Estimates for ideal, clean interfaces

hexagonal Pt2Ge (10-10) grown on hexagonal SrAg5 (0001) was studied in surrogate r²SCAN+rVV10, where its W_sep equals 2.58 J m-2.

Within surrogate r²SCAN+rVV10, tetragonal Ir3Si (101) grown on monoclinic CuNbO3 (021) (remark: this method failed a lab check: work of separation) is found to have a W_sep of 1.67 J m-2.

Within surrogate r²SCAN+rVV10, P63/mmc CuS(0001) on F-43m GaP(111)B (remark: this method failed a lab check: work of separation) is found to have a W_sep of 1.61 J m-2.

Within surrogate r²SCAN+rVV10, Nb (110) on a molybdite-type MoO3 (100) substrate (remark: this method failed a lab check: a work of adhesion's change between two substrates) is found to have a W_sep of 3.63 J m-2.

Within surrogate r²SCAN+rVV10, cubic K2SnCl6 (110) grown on NaCl-type NaH (100) is found to have a W_sep of 0.16 J m-2.

Within surrogate r²SCAN+rVV10, WC-type ZrTe (11-20) grown on TiSi2 (021) (Cmcm) is found to have a W_sep of 1.63 J m-2.

cubic YB12 (100) grown on monoclinic Pd7Se2 (10-1) was studied in surrogate r²SCAN+rVV10, where its W_sep equals 2.85 J m-2.

antiferroelectric PbZrO3 (001) grown on orthorhombic OsP2 (101) was studied in surrogate r²SCAN+rVV10, where its W_sep equals 1.47 J m-2.